Estimates, from a fitted model

Columns: ML-estimated fundamental gap [eV]; ML-estimated Debye θ [kelvin]; ML-estimated bulk modulus [GPa]; ML-estimated volume per atom [Å³]; ML-estimated dielectric constant ε_∞
LiMnP is 1.1, 406, 49.0, 16.19, 9.4
Sr3InO4Cl is 3.9, 330, 77, 17.50, 3.49
Eu2 O8 S3 is 3.0, 300, 43.7, 14.41, 3.20
InSnAs0.5Al0.5Se is 0.8, 197, 42.9, 27.3, 11.1
O1 Se1 is 3.1, 189, 18.6, 18.76, 4.50
InHg3As2Cl3 is 1.9, 147, 30.0, 26.0, 6.7
EuCdSnS4 is 2.2, 223, 43.5, 25.2, 5.7
PbTi0.7Sn0.3O3 is 3.6, 304, 88, 13.12, 6.0